Estimated by a model fitted to DFT

- HfZrO4 (space group Pc), carbon–lanthanum defect pair (C_i–La_Hf), ordered alloy structure: ML-HSE (remark: shallow levels aren't counted) ε(0/-) − E_v 3.2 eV
- 2H-WSe2 (space group P63/mmc), copper–aluminum defect pair (Cu_W–Al_W): ML-estimated HSE (remark: shallow levels aren't counted) ε(-/2-) − E_v 0.68 eV
- C-type Sc2O3, nickel–tantalum defect pair (Ni_i–Ta_Sc): estimated HSE (remark: shallow levels aren't counted) ε(0/-) − E_v 5.33 eV
- InGaZnO4 (space group P2/m), zirconium–nitrogen defect pair (Zr_In–N_O), ordered alloy structure: ML-HSE (remark: shallow levels aren't counted) ε(+/0) − E_v 1.43 eV
- 3C-SiC, sodium–bismuth defect pair (Na_i–Bi_C): ML-HSE (remark: shallow levels aren't counted) ε(2+/+) − E_v 1.66 eV
- alpha-quartz SiO2, carbon–sulfur defect pair (C_i–S_O): estimated HSE (remark: shallow levels aren't counted) ε(-/2-) − E_v 5.9 eV
- m-HfO2, nitrogen–lanthanum defect pair (N_i–La_Hf): ML-HSE (remark: shallow levels aren't counted) ε(2+/+) − E_v 1.24 eV
- ZrSiO4 (space group I41/amd), scandium–antimony defect pair (Sc_Zr–Sb_Zr): ML-predicted HSE (remark: shallow levels aren't counted) ε(+/0) − E_v 0.24 eV
- zinc-blende SiGe, hydrogen–boron defect pair (H_Si–B_Si), ordered alloy structure: surrogate HSE (remark: shallow levels aren't counted) ε(-/2-) − E_v 0.14 eV
- θ-Al2O3 (space group C2/m), interstitial Cr next to interstitial Cu: surrogate HSE (remark: shallow levels aren't counted) ε(2+/+) − E_v 4.11 eV
- zinc-blende InP (space group F-43m), Ga on P's site next to S on P's site: surrogate HSE (remark: shallow levels aren't counted) ε(+/0) − E_v 0.59 eV
- anatase (TiO2), cobalt–magnesium defect pair (Co_i–Mg_Ti): surrogate HSE (remark: shallow levels aren't counted) ε(+/0) − E_v 1.71 eV
- fluorite CaF2, hydrogen–nitrogen defect pair (H_i–N_F): ML-HSE (remark: shallow levels aren't counted) ε(+/0) − E_v 2.53 eV
- baddeleyite (ZrO2), nickel–molybdenum defect pair (Ni_i–Mo_Zr): ML-HSE (remark: shallow levels aren't counted) ε(-/2-) − E_v 4.92 eV
- cassiterite (SnO2), silicon–gallium defect pair (Si_Sn–Ga_Sn): estimated HSE (remark: shallow levels aren't counted) ε(0/-) − E_v 1.15 eV
- wurtzite ZnO (space group P63mc), lithium–tin defect pair (Li_i–Sn_Zn): ML-estimated HSE (remark: shallow levels aren't counted) ε(3+/+) − E_v 1.92 eV
- hexagonal La2O3, lithium–niobium defect pair (Li_i–Nb_La): ML-predicted HSE (remark: shallow levels aren't counted) ε(+/0) − E_v 4.76 eV
- wurtzite AlN (space group P63mc), Be on Al's site next to Te on N's site: estimated HSE (remark: shallow levels aren't counted) ε(3+/2+) − E_v 0.21 eV
- h-BN, scandium–beryllium defect pair (Sc_B–Be_B): surrogate HSE (remark: shallow levels aren't counted) ε(+/0) − E_v 0.39 eV
- zinc-blende ZnS (space group F-43m), interstitial Fe next to interstitial H: estimated HSE (remark: shallow levels aren't counted) ε(3+/2+) − E_v 0.32 eV
- cubic diamond (C), cobalt–beryllium defect pair (Co_i–Be_C): ML-HSE (remark: shallow levels aren't counted) ε(+/0) − E_v 0.73 eV
- wurtzite GaN (space group P63mc), manganese–manganese defect pair (Mn_Ga–Mn_Ga): ML-estimated HSE (remark: shallow levels aren't counted) ε(+/0) − E_v 0.85 eV
- diamond cubic Si (space group Fd-3m), interstitial Cr next to interstitial Cr: ML-estimated HSE (remark: shallow levels aren't counted) ε(+/0) − E_v 0.99 eV
- sinoite (Si2N2O), vacancy–silver defect pair (V_Si–Ag_Si): ML-predicted HSE (remark: shallow levels aren't counted) ε(2-/3-) − E_v 3.67 eV